Estimates, from a fitted model

ML-estimated refractive index
CrMoNaSeO7 | 1.91
TiSe₁₂NiMo₃ | 3.50
K₂CaS₂O₈ | 1.53
CsSiPSe₅ | 2.32
RbGePS | 2.35
Sr₂GeO₅ | 1.74
Ba₄ZrC₃O₁₂ | 1.77
Mg₃Ga₂S₆ | 2.25